Estimates, from a fitted model

The ML-estimated hardness shown by Sn3NiZr5 (space group #193) is 6.2 gigapascals.